Estimated by a model fitted to DFT

When Mn migration by the interstitial mechanism in HfO2 (Pca21) (polar orthorhombic, charge +4) is calculated with estimated HSE06, the migration barrier is 3.03 eV.